Formula  Space group  System  Theory  Median relaxation time of heat-carrying phonons [ps]
SbSeI  Pnma  at 300 K  ML-r2SCAN+rVV10  8.6
Fe4O3(PO4)2  P-1  at 300 K  ML-r2SCAN+U  7.7
In3AgTe4Au2S2  P1  at 300 K  ML-r2SCAN+rVV10  6.6
Ga2 Se4 Sr1  Fd3̄m, no. 227  at 300 K  ML-r2SCAN+rVV10  5.3
Cl6 Li2 Ti1  Fm3̄m, no. 225  at 300 K  ML-r2SCAN+rVV10  2.61
Al1 H1 O2  P2₁/m, no. 11  at 300 K  ML-DFT-r2SCAN  6.2
Al1 K2 Na1 P2  Ibam, no. 72  at 300 K  ML-r2SCAN+rVV10  8.2
F13 Mo2 Nb1 O1 Rb2  P1̄, no. 2  at 300 K  ML-r2SCAN+U  1.54
ordered Sr₀.₆Ca₀.₄Lu₂O₄  Pnma, no. 62  at 300 K  ML-DFT-r2SCAN  14.7
Al1 K1 P1  C2/m, no. 12  at 300 K  ML-DFT-r2SCAN  7.7
K1 O8 S2 V1  P3̄, no. 147  at 300 K  ML-r2SCAN+U  1.70
Ag1 F6 Li1 Pd2  P2, no. 3  at 300 K  ML-DFT-r2SCAN  5.4
NaYbGeO4  Pnma  at 300 K  ML-DFT-r2SCAN  14.9
CuSFeF6  P42nm  at 300 K  ML-r2SCAN+U  2.24
AsO2F  C2/c  at 300 K  ML-DFT-r2SCAN  8.6
LiY2TlTe4  R-3m  at 300 K  ML-r2SCAN+rVV10  6.6